# Output of a DFT surrogate for known or invented materials

Calculations on 1L PtTe2 contacted by Ru(0001) with ML-r²SCAN+rVV10 with HSE06 band edges (remark: this method failed a lab check) yield an electron barrier of 1.0 eV.